Predictions of a model fitted to DFT for known or invented materials (not calculations):

Crystal & Symmetry & Case & Method & Median speed (heat carriers) [km/s] \\
\hline
Ba3MgTiN4 & Pnna & at 300 K & ML-r2SCAN & 2.2 \\
Mg$_6$BeCdS$_8$ & Pmna & at 300 K & ML-r2SCAN & 3.0 \\
BaMg(SO$_4$)$_2$ & R$\bar{3}$ & at 300 K & ML-r2SCAN & 2.6 \\
TlSeAt & P6$_3$/mmc & at 300 K & ML-r2SCAN & 1.10 \\
KMn$_2$TlSb$_6$S$_{12}$ & P31c & at 300 K & ML-r2SCAN & 1.4 \\
monocalcium gallate (CaGa$_2$O$_4$) & P2$_1$/m & at 300 K & ML-r2SCAN & 3.9 \\
SrZn(SO$_4$)$_2$ & R$\bar{3}$ & at 300 K & ML-r2SCAN & 2.6 \\
TaAl$_{15}$Sb$_{12}$As$_4$ & R3m & at 300 K & ML-r2SCAN+rVV10 & 2.2 \\